Neural-network predictions for materials that may not exist (not simulated directly):

Task: estimate the ML-r²SCAN+U result for the (001) facet of TiO(SO₄) in P4/n, #85.
Answer: ionization potential 9.28 eV

Task: estimate the ML-PBEsol result for the (110) facet of lithium copper oxide (LiCuO) in I4/mmm, #139.
Answer: ionization potential 3.81 eV

Task: estimate the ML-r2SCAN result for the (010) facet of strontium beryllium phosphide (Sr₂BeP₂) in Ibam, #72.
Answer: ionization potential 2.80 eV

Task: estimate the ML-r2SCAN result for the (211) facet of barium mercury fluoride (BaHg₂F₄) in I4₁/a, #88.
Answer: ionization potential 6.02 eV

Q: What does ML-r²SCAN+rVV10 give for the NaTl₂LaSeS₂ (001) surface in P2₁/m, #11?
A: The ionization potential is 4.70 eV.

Q: What does ML-r2SCAN give for the (001) surface of AlSbO4 in P21/c?
A: The ionization potential is 7.46 eV.

Q: What does ML-r2SCAN give for the (101) facet of sodium calcium gallium oxide (NaCa₂GaO₄) in I4̄2m, #121?
A: The ionization potential is 4.19 eV.

Task: estimate the ML-r2SCAN result for the CdSc₂TeSe₃ (170) surface in Cmcm, #63.
Answer: ionization potential 5.66 eV

Task: estimate the ML-r2SCAN result for the (100) facet of praseodymium neptunium oxide (PrNpO₄) in I4₁/amd, #141 (remark: 4f levels left out).
Answer: ionization potential 5.13 eV

Q: What does ML-PBEsol give for the (010) facet of nickel vanadium rhodium oxide (Ni₂VRhO₆) in P2₁/c, #14?
A: The ionization potential is 5.59 eV.

Q: What does ML-r2SCAN give for the (110) facet of rubidium mercury tin selenide (Rb₂HgSnSe₄) in I4̄2m, #121?
A: The ionization potential is 3.57 eV.

Task: estimate the ML-r2SCAN result for the RbHf₂(AsO₄)₃ (112̄0) surface in P6₃, #173.
Answer: ionization potential 7.11 eV

Q: What does ML-r²SCAN+rVV10 give for the (210) facet of lead tungsten hafnium oxide (Pb₅WHf₄O₁₅) in P4, #75?
A: The ionization potential is 3.98 eV.

Q: What does ML-r2SCAN give for the BaBeSb₂Te₅ (011) surface in Cmcm, #63?
A: The ionization potential is 4.99 eV.

Task: estimate the ML-r2SCAN result for the (001) facet of rubidium rhenium oxide (RbReO₄) in I4₁/a, #88.
Answer: ionization potential 7.85 eV

Task: estimate the ML-r2SCAN result for the (101) surface of PtSe in P42/mmc.
Answer: ionization potential 5.50 eV